Surrogate-model predictions

crystal	space group	case	method	migration barrier [eV]
3C-SiC	-	vacancy-mediated vanadium diffusion on the silicon sublattice, +2 charge state	estimated DFT-HSE06	6.2
InP	F-43m	vanadium migration by the interstitial mechanism, zinc-blende, charge +5	ML-DFT-r2SCAN	2.27
bixbyite Sc2O3	-	nitrogen interstitial migration, -1 charge state	estimated DFT-r2SCAN	1.51
zinc-blende ZnS	-	bromine interstitial migration, +1 charge state	ML-predicted DFT-r2SCAN	0.65
BAs	F-43m	Ti migration by the interstitial mechanism, zinc-blende, charge +2	ML-estimated DFT-HSE06	2.56
zircon-type HfSiO4	-	vacancy-mediated arsenic diffusion on the oxygen sublattice, -1 charge state	surrogate DFT-HSE06	4.12
monoclinic ZrO2	-	aluminum interstitial migration, +3 charge state	ML-estimated DFT-r2SCAN	2.25
zinc-blende CdTe	-	carbon interstitial migration, +2 charge state	ML-predicted DFT-r2SCAN	0.77
Al2O3	C2/m	P migration by the vacancy mechanism, θ-phase, on O's site, paired with a vacancy of O, charge -1	ML-estimated DFT-HSE06	4.44
ordered zinc-blende SiGe	-	beryllium interstitial migration, neutral	ML-predicted DFT-HSE06	0.72
monoclinic HfO2	-	tungsten interstitial migration, neutral	ML-predicted DFT-HSE06	2.87
rock-salt TiN	-	vacancy-mediated tungsten diffusion on the nitrogen sublattice	ML-predicted DFT-r2SCAN	4.11